Rough figures, taken from calculations and perturbed at random

* monoclinic HfO2 (space group P21/c), C on the O sublattice next to the Zr-on-Hf substitution: approximate HSE06 (remark: C_O–Zr_Hf(+6) has rearranged away from the named sites; C_O–Zr_Hf(+6) may not be converged) location of ε(+6/+4) above the valence band edge 2.51 eV